Estimated by a model fitted to DFT

| Formula | Theory | Remark | Result |
|---|---|---|---|
| Pmc21 AlGaN2(100) [wurtzite (11-20)] grown on Pbca HfO2(011) | ML-r2SCAN+rVV10 | - | work of separation (WoS) 2.1 J/m^2 |
| R-3m BaGeF6(10-10) grown on Pa-3 MgTe2(100) | ML-r2SCAN+rVV10 | - | work of separation (WoS) 0.4 J/m^2 |
| Pm-3m ErMg(110) on Fd-3m La2Hf2O7(110) | ML-r2SCAN+rVV10 | this method failed a lab check: work of separation | work of separation (WoS) 1.3 J/m^2 |
| Fdd2 Ag2O3(010) grown on I4/mmm BaO2(001) | ML-r2SCAN+rVV10 | - | work of separation (WoS) 1.2 J/m^2 |
| Pm-3m PbTiO3(100) grown on R-3 BiI3(01-12) | ML-r2SCAN+rVV10 | - | work of separation (WoS) 0.3 J/m^2 |
| I4/mcm Fe2B(101) grown on R-3m RbTbSe2(10-11) | ML-r2SCAN+rVV10 | this method failed a lab check: work of separation | work of separation (WoS) 0.9 J/m^2 |
| Hf(0001)/Mo-terminated SrMoO3(001) stack | ML-r2SCAN+rVV10 | this method has passed no lab check, and failed one on pairs that react | interfacial cleavage energy 3.8 J/m^2 |
| F-43m BAs(110) grown on Fm-3m KI(110) | ML-r2SCAN+rVV10 | - | work of separation (WoS) 0.4 J/m^2 |
| P4/mmm PdHg(101) grown on Cmcm CaAg(001) | ML-r2SCAN+rVV10 | - | work of separation (WoS) 2 J/m^2 |
| I4/m Ti5Se4(100) grown on I4/mmm TiAl3(001) | ML-r2SCAN+rVV10 | - | work of separation (WoS) 1.4 J/m^2 |
| R-3m PdCoO2(01-12) grown on Pm-3m SrMg(110) | ML-r2SCAN+rVV10 | - | work of separation (WoS) 2.5 J/m^2 |
| Pm-3m AuZn(111) grown on P-3m1 SiTe2(01-11) | ML-r2SCAN+rVV10 | - | work of separation (WoS) 1 J/m^2 |
| P63/mmc CuS(0001) grown on Cmcm ZrSi(001) | ML-r2SCAN+rVV10 | - | work of separation (WoS) 2.1 J/m^2 |
| Fm-3m Cu(111) on Fd-3m LaNi2(111) | ML-r2SCAN+rVV10 | - | work of separation (WoS) 2.7 J/m^2 |
| Pa-3 PdAs2(100) grown on P-6m2 NbN(10-10) | ML-r2SCAN+rVV10 | - | work of separation (WoS) 1.1 J/m^2 |
| P63/mmc Ti2GaC(0001) grown on C2/c BiVO4(110) | ML-r2SCAN+rVV10 | this method failed a lab check: work of separation | work of separation (WoS) 3.8 J/m^2 |
| Ru(0001)/NaTaO3(001) stack | ML-r2SCAN+rVV10 | this method failed a lab check: a work of adhesion's change between two substrates | interfacial cleavage energy 1.3 J/m^2 |
| I4/mmm Ca4As2O(001) grown on Pa-3 ZnSe2(100) | ML-r2SCAN+rVV10 | - | work of separation (WoS) 1.6 J/m^2 |
| I4/m Hf5Te4(110) grown on Fm-3m ScS(100) | ML-r2SCAN+rVV10 | - | work of separation (WoS) 0.9 J/m^2 |
| P42/mnm IrO2(100) grown on Cmcm InI(111) | ML-r2SCAN+rVV10 | this method failed a lab check: work of separation | work of separation (WoS) 1.6 J/m^2 |
| P41212 Ti5Si4(001) grown on Pnma BaH2(001) | ML-r2SCAN+rVV10 | this method failed a lab check: work of separation | work of separation (WoS) 1.5 J/m^2 |
| C2/m Pt3Si(10-1) grown on P-4m2 Ga2AsP(112) [zincblende (110)] | ML-r2SCAN+rVV10 | this method failed a lab check: work of separation | work of separation (WoS) 1.9 J/m^2 |
| Im-3m Cr(100) grown on Pmmn RuB2(001) | ML-r2SCAN+rVV10 | - | work of separation (WoS) 4.5 J/m^2 |
| CuZn(110)/Ti-terminated Ti5Si3(10−11) stack | ML-r2SCAN+rVV10 | this method has passed no lab check, and failed one on pairs that react | interfacial cleavage energy 3.1 J/m^2 |